Calculated results with some random noise added

When P on the Si sublattice and one As atom in place of a host Si atom side by side in 4H-SiC is calculated with approximate HSE06, the charge-neutral pair binding energy is 0.16 eV. When a vacancy on the magnesium site in MgO (Fm-3m) is calculated with approximate HSE06, the transition level above valence band (-1/-2) is 0.78 eV. When mobile interstitial Na in charge state +1 in garnet Y3Al5O12 is calculated with approximate HSE06, the migration barrier (along [1 -1 1]) is 0.46 eV. We ran approximate HSE06 on a complex of Y occupying one Al site and Si on the Al sublattice at nearest-neighbour separation in corundum (Al2O3) and found that its binding energy when E_F lies at mid-gap is 0.1 eV. When a complex of calcium at a hafnium site and tantalum on the hafnium site in monoclinic HfO2 is calculated with approximate HSE06, the defect-pair binding energy for Ca_Hf(-2) + Ta_Hf(0) → Ca_Hf–Ta_Hf(-2) is -0.14 eV. When a complex of Al substituting for Ga and N at an O site in InGaZnO4 (P2/m) (an ordered alloy) is calculated with approximate HSE06 (remark: Al_Ga–N_O(+5) may not be converged; N_O(+5) may not be converged), the equilibrium binding energy at the valence band's top is -0.18 eV. When Mg on B's site next to interstitial H in bulk hexagonal BN is calculated with approximate HSE06, the binding energy (Fermi level at the valence band's top) is 1.29 eV. When a C atom occupying a Ga site next to an extra, interstitial N atom in wurtzite GaN is calculated with approximate HSE06, the (+2/+1) level measured from the valence band maximum is 1.23 eV. When the Mg_Si-O_i complex in β-Si3N4 is calculated with approximate HSE06 (remark: Mg_Si–O_i(+1) can rearrange into a lower defect; Mg_Si–O_i(0) can rearrange into a lower defect; Mg_Si–O_i can rearrange into a lower defect), the transition level below conduction band (+1/0) is 6.23 eV. When the Mg_C substitutional defect directly beside the S_C substitutional defect in C (Fd-3m) is calculated with approximate HSE06, the charge-neutral pair binding energy is 7.52 eV. When the O_N-Zr_Al complex in 2H-AlN is calculated with approximate HSE06, the energy of the +1/0 transition above the valence band top is 4.45 eV. We ran approximate HSE06 on a complex of lithium at a beryllium site and a V_O vacancy in wurtzite BeO (remark: Li_Be–v_O(-3) is lower with its parts further apart) and found that its -1/-3 ionization level above the VBM is 9.53 eV. When Al substituting for Si paired with a Pt_Si substitution in diamond cubic Si (Fd-3m) is calculated with approximate HSE06, the location of ε(0/-1) above the valence band edge is 0.34 eV. We ran approximate HSE06 on the O monovacancy next to the Li-on-Ga substitution in β-Ga2O3 (C2/m) and found that its ε(+2/+1) above the valence band maximum is 0.4 eV. When Hf_int(+3) in SrTiO3 (tetragonal, unpaired electrons: 1) is calculated with approximate HSE06, the migration barrier (in all three dimensions) is 3.13 eV. When a complex of the C-on-Si substitution and an extra Li atom between lattice sites at nearest-neighbour separation in alpha-quartz SiO2 (P3221) is calculated with approximate HSE06 (remark: C_Si–Li_i can rearrange into a lower defect), the binding energy of the complex formed via C_Si(0) + Li_i(0) → C_Si–Li_i(0) is 1.19 eV.